Estimates, from a fitted model

Columns: ML-estimated band gap [eV]; ML-estimated static dielectric constant; ML-estimated volume per atom [Å³]; ML-estimated thermal conductivity [W/(m K)]; ML-estimated high-frequency dielectric constant
Pb0.92Ge0.08Se, 0.23 260 28.4 1.28 22.7
Hf0.25Zr0.75Cl2, 1.46 9 21.9 4.19 7.4
Mo0.26W0.74S0.19Se1.81, 1.63 13 20.0 17.7 12.5
AlN0.9Li0.1, 5.00 12 10.64 17.1 4.32
Ca0.64Sn0.36Se, 1.76 26 26.8 1.16 8.3
ZnSnP0.01N1.99, 1.40 12 13.41 22.7 6.2
Sr0.96Fe0.04Ga2Te4, 1.01 12 32.5 1.04 8.1
CsSn0.73Ge0.27Br3, 1.90 22 38.0 0.418 5.2
Eu1 Na1 S3, 1.48 12 23.2 1.62 5.8
orthorhombic As1 Mn1 P1 Sr2 (Cmc21), 1.04 15 26.2 1.75 8.4
Mg1 Sb2, 1.01 20 30.4 3.30 12.6
Ge1 La2 Se2 Te3, 0.61 20 29.4 0.78 10.3
ScN0.98P0.02, 1.14 40 11.40 18.9 8.9
Ag0.75Na1.25PdN4O8, 2.22 5.9 13.40 1.33 3.23
SrAlBO4, 6.59 7.0 13.39 2.86 2.53
tetragonal Cs5 P5 S12 (P-4), 3.02 7.1 30.4 0.93 3.75
GaPSe4, 2.36 9 26.3 2.03 6.4
As1 Li1 Se4 Sn1, 1.47 22 25.7 0.81 8.1
Ge1 Na3 S3, 3.22 9 22.5 1.43 4.02
Br2 Mn1 O6, 2.60 7.3 15.12 2.35 4.16
Hf3 K4 S14, 2.61 10 24.3 1.78 4.88
SrTmCuS3, 2.55 13 21.3 1.61 5.7
Sr0.15Eu1.85GeSe4, 1.81 12 27.7 0.96 6.7
Bi1 Eu1 Mo2 O9, 3.06 16 14.67 1.85 4.47
Na3InAg2O4 (Pnnm), 2.35 10 15.36 1.86 3.75
Bi2Se2.76S0.24, 0.48 90 28.1 0.77 20.2
Nd1 O1 Sb1 Se2, 0.92 53 23.0 1.47 15.7
Br6 K3 La1, 5.19 6.4 36.8 0.71 2.77
Cl1 Gd4 Na3 O25 W6, 4.14 14 13.34 2.17 4.09
HoCl0.96Br0.04O, 5.93 13 16.87 3.11 3.90
Lu0.95Yb0.05ZnAsO, 1.63 24 16.76 2.50 9.4
In7 Rb1 Se11, 1.77 12 29.3 0.96 6.3